Q: What does ML-r²SCAN+rVV10 give for the K(110)–Al2O3(01−12) (corundum structure) interface (remark: this method failed a lab check)?
A: The reversible work per unit area to separate the interface into two free surfaces is 0.57 J/m2.

Q: What does ML-r²SCAN+rVV10 give for the Tl(0001)–IrSi(011) (MnP structure) interface (remark: this method failed a lab check)?
A: The reversible work per unit area to separate the interface into two free surfaces is 1.54 J/m2.

Q: What does ML-r²SCAN+rVV10 give for the Sn(100)–TaN-terminated Ta2N(11−21) (ε-Fe2N structure) interface (remark: this method failed a lab check)?
A: The reversible work per unit area to separate the interface into two free surfaces is 2.37 J/m2.

Task: estimate the ML-r²SCAN+rVV10 result for Ca(111) on B-ended VB2(0001) (aluminium diboride structure) (remark: this method failed a lab check).
Answer: reversible work per unit area to separate the interface into two free surfaces 3.34 J/m2

Q: What does ML-r²SCAN+rVV10 give for Na(110) on MoO2(010) (tugarinovite structure) (remark: this method failed a lab check)?
A: The reversible work per unit area to separate the interface into two free surfaces is 1.45 J/m2.

Task: estimate the ML-r²SCAN+rVV10 result for the W(110)–Mg-terminated KMgF3(001) (cubic perovskite structure) interface (remark: this method failed a lab check).
Answer: reversible work per unit area to separate the interface into two free surfaces 0.59 J/m2

Task: estimate the ML-r²SCAN+rVV10 result for the Co(0001)–TaC(110) (rock salt structure) interface (remark: this method failed a lab check).
Answer: reversible work per unit area to separate the interface into two free surfaces 4.48 J/m2

Task: estimate the ML-r²SCAN+rVV10 result for the AgMg(110)–LaAlO3(11−20) (rhombohedral perovskite structure) interface (remark: this method failed a lab check).
Answer: reversible work per unit area to separate the interface into two free surfaces 1.10 J/m2

Task: estimate the ML-r²SCAN+rVV10 result for Pb(001) on W-ended W2B(001) (CuAl2 structure) (remark: this method failed a lab check).
Answer: reversible work per unit area to separate the interface into two free surfaces 2.43 J/m2

Task: estimate the ML-r²SCAN+rVV10 result for the RuAl(110)–LiTaO3(10−10) (lithium niobate structure) interface (remark: this method failed a lab check).
Answer: reversible work per unit area to separate the interface into two free surfaces 1.33 J/m2

Task: estimate the ML-r²SCAN+rVV10 result for the Cu(001)–MoB2(10−14) (rhombohedral MoB2 structure) interface (remark: this method failed a lab check).
Answer: reversible work per unit area to separate the interface into two free surfaces 3.32 J/m2

Task: estimate the ML-r²SCAN+rVV10 result for the Hf(0001)–AlN(10−10) (wurtzite structure) interface (remark: this method failed a lab check).
Answer: reversible work per unit area to separate the interface into two free surfaces 3.08 J/m2